# Surrogate-model predictions for known or invented materials (not simulated directly)

Within ML-r²SCAN+rVV10, Sc2O3 (100) covered by BeF2 (10-10) (remark: this method failed a lab check) is found to have a work of separation of 1.8 J m⁻².
K2Te (111) covered by Cr (100), fit 2 was studied in ML-r²SCAN+rVV10 (remark: this method failed a lab check), where its work of separation equals 0.3 J m⁻².
cubic CdS (110) covered by LiRhO2 (0001) was studied in ML-r²SCAN+rVV10 (remark: this method failed a lab check), where its work of separation equals 0.6 J m⁻².
GaAs (111)A covered by Li3P (10-10), fit 3 was studied in ML-r²SCAN+rVV10 (remark: this method failed a lab check), where its work of separation equals 1.0 J m⁻².
Within ML-r²SCAN+rVV10, WO3 (001) covered by SrO (100) (remark: this method failed a lab check) is found to have a work of separation of 0.5 J m⁻².
Within ML-r²SCAN+rVV10, P63/mmc PtSb(10-10) on P-3m1 Ge2Sb2Te5(0001) (remark: this method failed a lab check) is found to have a work of separation of 0.4 J m⁻².
cubic TaN (100) covered by Ba3As2O8 (01-12) was studied in ML-r²SCAN+rVV10 (remark: this method failed a lab check), where its work of separation equals 1.1 J m⁻².
P-3m1 La2O2Se(0001) on P4/nmm LaCuOS(102) was studied in ML-r²SCAN+rVV10 (remark: this method failed a lab check), where its work of separation equals 1.1 J m⁻².
Within ML-r²SCAN+rVV10, Cmcm Fe3Al2Si4(010) on P-1 Mg2V2O7(001) (remark: this method failed a lab check) is found to have a work of separation of 1.9 J m⁻².
Within ML-r²SCAN+rVV10, ErSb (100) covered by Y5Si3 (0001) (remark: this method failed a lab check) is found to have a work of separation of 1.5 J m⁻².
InSe (0001) (P6_3/mmc) covered by Mo2N (100) was studied in ML-r²SCAN+rVV10 (remark: this method failed a lab check), where its work of separation equals 1.1 J m⁻².
Na2Te (110) covered by Gd2Ti2O7 (110) was studied in ML-r²SCAN+rVV10 (remark: this method failed a lab check), where its work of separation equals 0.6 J m⁻².
Within ML-r²SCAN+rVV10, I4/mmm Ba2ZrO4(001) on I-42d CuInS2(101) (remark: this method failed a lab check) is found to have a work of separation of 0.6 J m⁻².
CaGa4O7 (20-1) covered by MoC (11-20) was studied in ML-r²SCAN+rVV10 (remark: this method failed a lab check), where its work of separation equals 2.1 J m⁻².
BaSe3 (100) covered by HgCdTe2 (001) [zincblende (100)] was studied in ML-r²SCAN+rVV10 (remark: this method failed a lab check), where its work of separation equals 0.4 J m⁻².
Within ML-r²SCAN+rVV10, Y2Ti2O7 (100) covered by CaSe (100) (remark: this method failed a lab check) is found to have a work of separation of 0.8 J m⁻².
Within ML-r²SCAN+rVV10, Ibam SiS2(010) on I41/amd HfSiO4(101), fit 3 (remark: this method failed a lab check) is found to have a work of separation of 0.4 J m⁻².
Cu (100) covered by LaMg3 (100) was studied in ML-r²SCAN+rVV10 (remark: this method failed a lab check), where its work of separation equals 2.4 J m⁻².
cubic GeTe (100) covered by NbB (010), fit 2 was studied in ML-r²SCAN+rVV10 (remark: this method failed a lab check), where its work of separation equals 3.1 J m⁻².
Within ML-r²SCAN+rVV10, LiO (11-20) covered by NbPd3 (101) (remark: this method failed a lab check) is found to have a work of separation of 6.4 J m⁻².
In4Sn3O12 (001) covered by ScNi2 (111) was studied in ML-r²SCAN+rVV10 (remark: this method failed a lab check), where its work of separation equals 4.3 J m⁻².
Si (111) covered by BiSe2 (100) was studied in ML-r²SCAN+rVV10 (remark: this method failed a lab check), where its work of separation equals 2.0 J m⁻².
Im-3m Li(110) on Pm-3m SrZrO3(110) was studied in ML-r²SCAN+rVV10 (remark: this method failed a lab check), where its work of separation equals 1.3 J m⁻².
BaNiF6 (10-10) covered by CdZnTe2 (100) [zincblende (110)] was studied in ML-r²SCAN+rVV10 (remark: this method failed a lab check), where its work of separation equals 0.6 J m⁻².